README: all listed values are machine-learned estimates of what the stated method would give and should not be cited as calculations or measurements. Some random noise has been added.

We report the surrogate HSE06 pair binding energy (energy of the isolated neutral defects minus that of the neutral pair) for C on the O sublattice and F on the O sublattice side by side in hexagonal La2O3 as 3.6 eV.
Estimated neutral binding energy (referenced to the two isolated neutral defects, positive if pairing is favoured) for the 1NN complex of an extra Li atom between lattice sites with the Sb-on-O substitution in wurtzite BeO (surrogate HSE06): 3.95 eV.
Surrogate r2SCAN+rVV10 relaxed work of adhesion for an overlayer of Sr(001) on LaScO3(100) (orthorhombic perovskite structure) with Ti at 13.1 atoms per nm² at the buried interface (remark: this method failed a lab check: a work of adhesion's change between two substrates): 1.5 J/m².
Surrogate r2SCAN bulk-to-interface transfer energy (dopant energy at the best interface site minus that in the semiconductor) for substitutional C on the Si site where TiRu meets Si(001) (remark: an idealized interface): about -1.0 eV.
With the surrogate HSE06 functional, the binding energy (cost of moving the two defects far apart, all species neutral) for one W atom in place of a host Si atom next to the Au-on-Si substitution in Si works out to 0.5 eV.
For CrB-type NbB(111) coated with RuAl(110), with H at 6.5 atoms per nm² at the boundary (remark: not checked against measurements), surrogate r2SCAN gives the film-substrate work of separation (including relaxation, with the impurity remaining on the surface where it is more stable) as 2.8 J/m2.
For the Cu(111)-on-WO3(010) (monoclinic tungsten trioxide structure) interface carrying F at 3/4 monolayer coverage (remark: not checked against measurements), we find the surrogate r2SCAN relaxed work of adhesion to be about 0.42 J/m2.
According to surrogate r2SCAN, the best-site segregation energy for an interstitial Pd atom at the plane of contact between Re and SiGe(110) (remark: an idealized interface) equals -1.48 eV.
Within the surrogate r2SCAN approximation, the segregation energy for vanadium at an interstitial site at the interface between RhSi and SiGe(110) (remark: an idealized interface) takes the value -2.30 eV.
System: the CoSi/Si(110) interface with interstitial Mo (remark: an idealized interface); functional: surrogate r2SCAN; interface segregation energy (lowest-energy interface site minus semiconductor bulk site): about -2.69 eV.
Estimated complex binding energy (sum of the two neutral formation energies minus that of the neutral pair) for the nearest-neighbour pair of the F_Si substitutional defect and the Al_i defect in silicon (surrogate HSE06): 4.1 eV.
